Machine-learning estimates, not calculations

Compound	Functional	Remark	Result
NbIr₃(100)/WSi₂(110) interface	ML-estimated r²SCAN+rVV10	-	work of interfacial separation 5.44 J m-2
Fm-3m Cs2TeCl6(100) on Fm-3m CaO(100)	ML-estimated r²SCAN+rVV10	-	work of interfacial separation 0.21 J m-2
Sr(111) on a V₂C(110) (ζ-Fe2N structure) substrate	ML-estimated r²SCAN+rVV10	this method has passed no lab check, and failed one on pairs that react	work of separation (WoS) 2.07 J m-2
PtSn₂(110)/RbCl(110) interface	ML-estimated r²SCAN+rVV10	this method failed a lab check: work of separation	work of interfacial separation 0.38 J m-2
Nb₃Al₂C(100)/HfSiS(001) interface	ML-estimated r²SCAN+rVV10	-	work of interfacial separation 1.65 J m-2
Cr₃Si(110)/NdPt₂(110) interface	ML-estimated r²SCAN+rVV10	-	work of interfacial separation 4.21 J m-2
AcH₂(111)/Bi₂Ir₂O₇(111) interface	ML-estimated r²SCAN+rVV10	-	work of interfacial separation 3.81 J m-2
Cu₂ZnSiS₄(010)/KTbS₂(0001) interface	ML-estimated r²SCAN+rVV10	-	work of interfacial separation 0.22 J m-2